To the reader: each result here is what a machine-learned model estimates the named functional would give, not a calculation or measurement. Some random noise has been added.

Note on Cr on Al's site next to interstitial F in α-Al2O3 (R-3c): complex binding energy for neutral pair from neutral constituents (positive if bound) with ML-estimated HSE is 1.9 eV.
At the ML-estimated r²SCAN level, the segregation energy (minimum dopant energy over interface sites minus its energy within the semiconductor) for an extra Co atom between lattice sites sitting between the a-Hf0.6Mg0.4O1.6 film and the Si(100) surface (remark: an idealized interface; a learned potential made the glass) is -0.3 eV.
System: Al on Ge's site next to Se on Si's site in zinc-blende SiGe (F-43m, an ordered alloy); functional: ML-estimated HSE; binding energy (positive if they attract) (between neutral defects): 2.08 eV.
System: Y on Si's site next to interstitial Zn in Si2N2O (Cmc21); functional: ML-estimated HSE; binding energy (neutral defects, positive = bound): 5.7 eV.
At the ML-estimated HSE level, the binding energy (neutral defects, energy cost of separating the pair) for Ca on Ge's site next to interstitial Li in alpha-quartz GeO2 (P3121) is 5.4 eV.
In this work, the total cluster binding energy for a vacancy whose nearest neighbours include one Mg and two As in diamond cubic Si (Fd-3m) (remark: all defects neutral) at the ML-estimated HSE level is 5.9 eV.
At the ML-estimated r²SCAN level, the interface segregation energy for one Te atom in place of a host Ge atom at the interface of Y on Ge(111) (remark: an idealized interface) is -2.82 eV.
Result for TiAl(101) bonded to TaN-terminated Ta2N(11-21) with O at 2/3 monolayer coverage in between (remark: not checked against measurements), ML-estimated r²SCAN level, impurity-modified work of separation: about 2.0 J m⁻².
Applied to the complex formed by a substitutional Ni impurity and a Na interstitial in α-germanium, ML-estimated HSE gives the complex binding energy (neutral pair from neutral constituents, energy cost of separating the pair) as 1.01 eV.
Q: What is the ML-estimated r2SCAN+rVV10 work of separation after relaxation for rutile-structured TiO2(100) coated with TiN(001), with 9.9 atoms of B per square nanometre at the boundary (remark: this method failed a lab check: a work of adhesion's change between two substrates)? A: about 0.98 J m⁻².
If ML-estimated HSE is used for a Sn-for-W substitution complexed with a Ba-for-W substitution in 2H-WS<sub>2</sub>, the resulting binding energy (positive if they attract) (between neutral defects) is 0.8 eV.
Property: segregation energy (energy change on moving the dopant from inside the semiconductor to its most stable interface site); system: an interstitial Li atom at the interface that Si(110) forms with Nb3Pt (remark: an idealized interface); ML-estimated r²SCAN value: -0.67 eV.
According to ML-estimated r²SCAN, the segregation energy per dopant atom for an extra Hf atom between lattice sites sitting between the FeGe (FeSi type) film and the Ge(110) surface (remark: an idealized interface) equals -4.2 eV.
The entry for the Pdᵢ-Bᵢ complex in cuprite (Cu₂O) records the ML-estimated HSE pair binding energy (positive = bound) for neutral pair from neutral constituents as 3.1 eV.
[ML-estimated HSE] The interstitial trapping energy for α-Ge containing a single Ta interstitial attached to the dopant-decorated vacancy Ga4V (remark: all defects neutral) is about 2.5 eV.
Within ML-estimated r²SCAN, the relaxed interfacial work of separation for a layer of Ir(001) on a substrate of Pd2Si(0001) with Si impurities at 1.4e15 cm⁻² sandwiched between them (remark: not checked against measurements) comes to about 2.5 J m⁻².
